Within ML-DFT (r2SCAN), Mg2(SO3)(SO4) (space group P-1) is found to have an electron effective mass m* of 1.73 m0.
C3H12N12O2 (space group P-1) was studied in ML-r2SCAN+rVV10, where its electron effective mass m* equals 11.5 m0.
Within ML-DFT (r2SCAN), KGaPH (space group P3m1) is found to have an electron effective mass m* of 0.216 m0.
Within ML-r2SCAN+rVV10, Rb3TaO3Se (space group R3m) is found to have an electron effective mass m* of 0.47 m0.
CsCeI4 (space group C2/m) was studied in ML-r2SCAN+rVV10, where its electron effective mass m* equals 33 m0.
Within ML-DFT (r2SCAN), AgZrTeO6 (space group C2/c) is found to have an electron effective mass m* of 2.42 m0.
Within ML-r2SCAN+rVV10, CsAg7H8Pd (space group P2_1) is found to have an electron effective mass m* of 0.58 m0.
Na2Ba2MgAl4F20 (space group P2_1/c) was studied in ML-DFT (r2SCAN), where its electron effective mass m* equals 0.55 m0.